- Mg4Ir2GeSn [P-6m2, hexagonal]: ML-DFT (r2SCAN) incompressibility 106 GPa
- a-SiAlLaON (25.4 at.% Si, 7.5 at.% Al, 4.5 at.% La, 50.1 at.% O and 12.5 at.% N): ML-DFT (r2SCAN) (remark: a learned potential made the glass) estimated energy gap including band tails 3.51 eV
- LaAl0.25Y0.75O3/SrZr0.75Ti0.25O3 heterojunction, (001) orientation, at the in-plane lattice constant of SrTiO3: an ML model of a dielectric-dependent hybrid + spin-orbit coupling (remark: this method failed a lab check) valence band step from SrZr0.75Ti0.25O3 to LaAl0.25Y0.75O3 0.37 eV
- film of a-Ga0.8Y0.2O1.5 on GaN: ML-r2SCAN with hybrid band edges (remark: a learned potential made the glass; this method failed a lab check) electron barrier height 0.61 eV
- Sc (0001)/YVO4 (100) interface: ML-r2SCAN+rVV10 with HSE06 band edges Schottky barrier to the conduction band 0.27 eV
- Pb2AsS [R-3m, rhombohedral]: ML-r2SCAN+rVV10 modulus of rigidity 27.3 GPa
- SrPtAs2 [P2/m, monoclinic]: ML-DFT (r2SCAN) estimated band gap 0.00 eV
- (102)-oriented CdSrO2 surface [I-42d, tetragonal]: ML-DFT (r2SCAN) ionization potential (IP) 4.13 eV
- NiAl (110)/BaWO4 (101) interface: ML-r2SCAN+rVV10 with HSE06 band edges Schottky barrier to the conduction band 2.23 eV
- ThCo2Ni3 [Cmmm, orthorhombic]: ML-DFT (r2SCAN) ħω_p 3.49 eV
- lanthanum orthoantimonate (LaSbO4) [P21/c, monoclinic], W substituting for Sb: ML-r2SCAN with HSE06 band edges (remark: further charges may be stable) (0/−1) thermodynamic transition level above the valence band edge 4.36 eV
- amorphous Si40Al37La23 oxide: ML-DFT (r2SCAN) (remark: a learned potential made the glass) estimated energy gap including band tails 4.35 eV
- CuBe2InSe4 [I-42m], In vacancy: ML-hybrid DFT (HSE06) (remark: further charges may be stable) (0/−1) thermodynamic transition level above the valence band edge 0.56 eV
- YH2 (111) on a Ga3VSe4 (100) (P-43m) substrate: ML-r2SCAN+rVV10 with HSE06 band edges (remark: this method failed a lab check) Schottky barrier to the conduction band 0.52 eV
- AlIr3O6 [R-3, rhombohedral]: ML-DFT (r2SCAN) formation energy per atom -1.23 eV/atom
- InAs0.9375Sb0.0625/In0.8125Al0.1875As0.6875Sb0.3125 heterojunction, (110) orientation, at the in-plane lattice constant of GaSb: ML-HSE06 + spin-orbit coupling (remark: this method failed a lab check) conduction band step from InAs0.9375Sb0.0625 to In0.8125Al0.1875As0.6875Sb0.3125 0.37 eV